Task: estimate the ML-r2SCAN with hybrid band edges result for a Ge channel with an a-Lu0.8Sc0.2O1.5 dielectric (remark: a learned potential made the glass; this method failed a lab check).
Answer: electron barrier 2.74 eV